Surrogate-model predictions

F-43m NiMnSb(100) on Cmc21 BaZnF4(010)
functional: ML-r2SCAN+rVV10
remark: this method failed a lab check: work of separation
W_sep: 0.72 J m-2

CaWO4(101) [I41/a] grown on LaNbO4(110) [C2/c]
functional: ML-r2SCAN+rVV10
W_sep: 2.1 J m-2

V3Sb(110) [Pm-3n] grown on PbBr2(100) [Pnma]
functional: ML-r2SCAN+rVV10
remark: this method failed a lab check: work of separation
W_sep: 1.8 J m-2

R-3 Pd20Te7(11-20) on P4/nmm ZrS(001)
functional: ML-r2SCAN+rVV10
W_sep: 1.03 J m-2